non-crystalline SiCaOxNy (Si:Ca = 51:49, O:N = 55:45) by ML-r2SCAN+rVV10 (remark: a learned potential made the glass) => density (d) 2.93 g/cm3